Surrogate-model predictions

estimated r2SCAN+rVV10 gives an orthorhombic CoB(001)/face-centered cubic Pt(100) junction an interfacial work of separation of 4.55 J/m2. estimated r2SCAN+rVV10 predicts that a delafossite PtCoO2(11-20)/γ-Ca2GeO4(101) junction (remark: this method failed a lab check: work of separation) has an interfacial work of separation of 1.53 J/m2. estimated r2SCAN+rVV10 gives Mo(110) in contact with Si3N4(0001) (β-silicon nitride structure) (remark: this method failed its lab check) an interfacial work of separation of 3.2 J/m2. estimated r2SCAN+rVV10 predicts that a hexagonal ZrNi3(10-11)/tetragonal CaMoO4(101) junction (remark: this method failed a lab check: work of separation) has an interfacial work of separation of 2.02 J/m2.